Estimated by a model fitted to DFT

Q: What does ML-estimated r2SCAN+rVV10 give for orthorhombic Rb2PtS2(011) on top of orthorhombic AgCuS(010)?
A: The interface separation energy is 0.4 J/m^2.